- Rh₁₅Ni₈CoNb₂MnO₃₈ (space group P1): ML-r2SCAN+U and HSE06 static permittivity 12.3
- Ag₂MnCs₂O₄ (space group Ibam): ML-DFT (r2SCAN) shear modulus 13.4 GPa
- amorphous Hf72Nb17Si11 oxide: ML-DFT (r2SCAN) (remark: a learned potential made the glass) static dielectric constant 17.4
- glassy Ga₃₂Sb₃₅Se₂₇S₆: ML-r2SCAN+rVV10 (remark: a learned potential made the glass) Young's modulus 41.1 GPa
- Bi₃Sn₃La₁₀Sr₁₀Sb₃As₃ (space group P-62m): ML-r2SCAN+rVV10 estimated band gap 0.00 eV
- Cd2Se3S (space group P21): ML-DFT (r2SCAN) estimated band gap 1.06 eV
- MgAlReSb4 (space group P4122): ML-HSEsol estimated band gap 0.57 eV
- Ga₃Al₂Ti₆N₁₃ (space group R3m), Ga_N + N_Ga antisite pair, charge: 0: ML-DFT (r2SCAN) energy to exchange two nearby atoms 7.30 eV
- Co₇SrSi₃ (space group P4/nmm), Si_Co + Co_Si antisite pair, charge: 0: ML-DFT (r2SCAN) energy to exchange two nearby atoms 1.45 eV
- Pb₃Hf₅ (110) (space group Cmcm): ML-DFT (r2SCAN) work function 4.16 eV
- BaTi₂P₄O₁₄ (space group C2/c): ML-r2SCAN+U and HSE06 static permittivity 9.1
- RhCu₂O (space group P6₃mc): ML-DFT (r2SCAN) bulk modulus 173 GPa
- La₂AgO₄ (space group R3m): ML-DFT (r2SCAN) estimated band gap 0.00 eV
- Mg5ScAu4 (space group P4/mmm): ML-DFT (r2SCAN) plasma frequency 6.14 eV
- Pd₃Ni₂O₈ (111) (space group C2/m): ML-DFT (r2SCAN) ionization energy 6.13 eV
- NpURb₂Se₆ (space group Fm-3m): ML-r2SCAN+rVV10 energy of formation -1.42 eV/atom
- ScYSe₃ (space group C2/m), Ca_Sc: ML-r2SCAN+rVV10 with HSE06 band edges (remark: further charges may be stable) transition level above valence band (0/-1) 0.00 eV
- Zr₁₀Lu₉N₂₀ (space group R-3m): ML-DFT (r2SCAN) estimated band gap 0.00 eV
- interface of Ga₀.₅Al₀.₅As with AlSb₀.₂₅P₀.₇₅ grown on GaAs₀.₈₇₅P₀.₁₂₅(001): ML-HSE06 + spin-orbit coupling (remark: this method failed a lab check) electron barrier from the first layer into the second -0.49 eV
- melt-quenched amorphous Fe₄₉Cu₁₄Ge₂₀Si₁₇: ML-DFT (r2SCAN) (remark: a learned potential made the glass) density 7.28 g/cm³
- glassy (Ta₂O₅)₀.₅₈₇(TiO₂)₀.₄₁₃: ML-r2SCAN+rVV10 (remark: a learned potential made the glass) density 6.80 g/cm³
- glassy Ga₁₀Zn₆Te₅₆Se₂₈: ML-r2SCAN+rVV10 (remark: a learned potential made the glass) density 5.32 g/cm³
- Rb₃SbO₃ (100) (space group Pna2₁), from the bulk band edges: ML-DFT (r2SCAN) ionization energy 3.25 eV
- ErLiGe (space group P-62m): ML-DFT (r2SCAN) energy of formation -0.81 eV/atom
- In₃Se (001) (space group Cmcm): ML-DFT (r2SCAN) work function 4.05 eV
- Sb4O4ClF3 (space group P-1), (001) surface: ML-r2SCAN+rVV10 ionization energy 6.89 eV
- trigonal CaMg₂Bi₂(0001)/orthorhombic Sr₂Ta₂O₇(010) heterointerface: ML-r2SCAN+rVV10 with HSE06 band edges valence offset (film less substrate) 4.74 eV
- ZnK₂S₂ (010) (space group Ibam): ML-r2SCAN+rVV10 surface energy 0.31 J/m2
- Ca3Al2Ti3O12 (space group Ia-3d), La on Ca's site, in the growth that favours it most: ML-r2SCAN with HSE06 band edges (remark: further charges may be stable) formation energy with Fermi level in mid gap -1.14 eV
- Mn₃Mg₁₀O₁₆ (001) (space group C2/m): ML-RPBE adsorption energy of N by RPBE 2.19 eV
- amorphous Si80C11Al9 at 2.176 g/cm³: ML-r2SCAN+rVV10 (remark: a learned potential made the glass) formation energy 0.28 eV/atom
- CrTeVSe₄ (space group P1): ML-DFT (r2SCAN) (remark: without LO-TO splitting) top optical phonon 305 cm-1